# Surrogate-model predictions for possibly hypothetical materials (not simulated directly)

When the I-42d SiO2(100)/F-43m InAs(110) heterojunction is calculated with ML-r²SCAN+rVV10 with HSE06 band edges, the valence band offset (SiO2 relative to InAs) is -4.0 eV. When the R-3m Bi2GeTe4(0001)/P-3m1 SnSe2(0001) heterojunction is calculated with ML-r²SCAN+rVV10 with HSE06 band edges, the valence band offset (Bi2GeTe4 relative to SnSe2) is 1.0 eV.